Estimates for ideal, clean interfaces

We ran ML-estimated r²SCAN+rVV10 on fcc Cu(111) grown on rock-salt PaN(111) and found that its work of separation is 3.5 J/m². When orthorhombic YCuS₂(100) grown on tetragonal BaO₂(001) is calculated with ML-estimated r²SCAN+rVV10, the work of separation is 0.6 J/m².